Rough figures, taken from calculations and perturbed at random

crystal	symmetry	system	theory	remark	result
4H-silicon carbide	-	S–Ga defect pair (S_C–Ga_Si)	approximate HSE06	-	pairing energy (positive means attraction) for Ga_Si′ + S_C^•• → (Ga_Si-S_C)^• 1.36 eV
cubic yttrium oxide	#206	N incorporated on the O sublattice (N_O)	approximate HSE06	-	(2+/0) charge transition level above the VBM 1.56 eV
ferroelectric orthorhombic hafnium oxide	-	Zr–Si defect pair (Zr_Hf–Si_Hf)	approximate HSE06	-	pairing energy (positive means attraction) for n-type limit, EF = Ec -0.43 eV
β-gallium oxide	#12	Be–Be defect pair (Be_Ga–Be_Ga)	approximate HSE06	the host may rearrange around Be_Ga–Be_Ga(+1)	pairing energy (positive means attraction) for Be_Ga^× + Be_Ga^• → (Be_Ga-Be_Ga)^• 0.59 eV
GaAs	F-43m	B migration by the interstitial mechanism, zinc-blende, charge -1	approximate r2SCAN	-	migration energy (Em) for three-dimensional transport 0.96 eV
wurtzite gallium nitride	-	H–Si defect pair (H_i–Si_Ga)	approximate HSE06	-	pairing energy (positive means attraction) for n-type limit, EF = Ec 0.11 eV
cubic scandium oxide	-	Si–N defect pair (Si_Sc–N_O)	approximate HSE06	-	pairing energy (positive means attraction) for N_O^•••• + Si_Sc^• → (N_O-Si_Sc)^••••• 0.32 eV
w-aluminum nitride	-	Si–Mg defect pair (Si_Al–Mg_Al)	approximate HSE06	-	pairing energy (positive means attraction) for Mg_Al′ + Si_Al^• → (Mg_Al-Si_Al)^× 0.72 eV
corundum (alumina)	-	La–Ga defect pair (La_Al–Ga_Al)	approximate HSE06	-	(0/2−) charge transition level below the CBM 1.13 eV
HfZrO4 (HZO)	#7	Y–C defect pair (Y_Hf–C_O), ordered alloy	approximate HSE06	-	(2−/3−) charge transition level above the VBM 4 eV
diamond cubic silicon	-	Pt–C defect pair (Pt_Si–C_Si)	approximate HSE06	-	pairing energy (positive means attraction) for C_Si^× + Pt_Si^× → (C_Si-Pt_Si)^× 0.98 eV
zinc-blende SiGe	F-43m	B on Si's site next to Sb on Si's site, an ordered alloy	approximate HSE06	B_Si(-1) can rearrange into a lower defect	pairing energy (positive means attraction) for neutral pair from neutral constituents 1.72 eV